{"compound": "Au6LaY5", "space_group": "Cmmm", "method": "ML-r²SCAN", "max. plasma freq. [eV]": 4.71}
{"compound": "Ti2V4Al3C3", "space_group": "C2/c", "method": "ML-r²SCAN", "max. plasma freq. [eV]": 2.94}